Machine-learned estimates follow: all values approximate what the named method would give, and none is a calculation or measurement. Some random noise has been added.

The predicted E_b for neutral defects (energy released on pairing) for a pair made of an As-for-Si substitution and a W interstitial defect in zinc-blende SiGe (atomically ordered alloy), using estimated HSE06, is 0.17 eV.
In the estimated HSE06 description of Sr on Si's site next to interstitial Pt in zinc-blende SiGe (F-43m, an ordered alloy), the E_b (neutral pair from neutral constituents, energy cost of separating the pair) is about 2.03 eV.
The binding energy (positive if they attract) (between neutral defects) obtained with estimated HSE06 for Ba at a substitutional site complexed with Ga at a substitutional site in diamond-cubic germanium is 0.4 eV.
Next is the N_i–Li_Si center in diamond cubic Si (#227), where estimated HSE06 puts the binding energy (positive means attraction) for neutral defects at 2.8 eV.
As for an interstitial cobalt atom bound to a complex of one vacancy and three Bi on adjoining lattice sites in diamond cubic Si (Fd-3m), the interstitial binding energy (relative to the existing neutral cluster and a distant neutral interstitial, positive if bound) with estimated HSE06 comes out at 1.5 eV.
